Surrogate-model predictions

According to ML-estimated HSE, manganese on the aluminum site paired with zirconium on the aluminum site in corundum (alumina) (remark: shallow levels aren't counted) has a (3+/2+) thermodynamic transition level above the valence band edge of 0.32 eV.

According to ML-HSE, Li on Si's site next to Te on O's site in α-quartz SiO2 (space group P3221) (remark: shallow levels aren't counted) has a (2+/+) thermodynamic transition level above the valence band edge of 1.63 eV.

According to ML-predicted HSE, Al on Ga's site next to Te on N's site in wurtzite GaN (space group P63mc) (remark: shallow levels aren't counted) has a (2+/+) thermodynamic transition level above the valence band edge of 0.18 eV.

According to estimated HSE, the cobalt interstitial paired with the chromium interstitial in Si (silicon) (remark: shallow levels aren't counted) has a (2+/+) thermodynamic transition level above the valence band edge of 0.43 eV.